Estimates, from a fitted model

ML-estimated enthalpy of formation [eV/atom]:
Y6Mn6Ge3As8 is -0.92
Ni0.1642Li16.2558Si4 is -0.24
MoNiPt3S10 is -0.43
Ru2Sc5 is -0.42
Gd0.5Y0.5PbO2.968 is -2.50
PS5Sb is -0.25
Gd4As3 is -1.45
Hf3Ni2O8 is -2.96
AuCs3ErRu9 is 0.13
InTe2 is -0.30
F6Rb2Se is -2.33
Br3Sc is -1.99
Cu0.8464Ag0.0736Co2.07S4 is -0.50
CuH2 is 0.13
LiSe is -1.04
EuGd2O10Ti3 is -3.56
Cl6CoSb is -0.91
SbTe is -0.12
O2RbTl is -1.17
CuI2 is -0.23
C3Ga4 is 0.16
Ba3Sb3N7 is -0.29
EuH3 is -0.55
ScNi3 is -0.43